Estimated by a model fitted to DFT

We ran estimated r2SCAN+rVV10 on ThNi2 (0001) grown on Fe3Al2Si4 (010) and found that its work of separation is 4.61 J/m².

We ran estimated r2SCAN+rVV10 on NbP (001) grown on InP (110) (remark: this method failed a lab check: work of separation) and found that its work of separation is 2.78 J/m².

We ran estimated r2SCAN+rVV10 on Ra (110) grown on LuRh2 (110) and found that its work of separation is 2.1 J/m².

We ran estimated r2SCAN+rVV10 on body-centered cubic W (100) grown on Ta2O5 (110) (remark: this method failed a lab check: work of separation) and found that its work of separation is 2.41 J/m².